MgHf2N (R-3m) by ML-r²SCAN -> reflectivity at the dip 47.7 %
Y4GeAsSe2 (P2/m) by ML-r²SCAN+rVV10 -> resistivity–mean free path product (ρλ) 27.3 ×10⁻¹⁶ Ω m²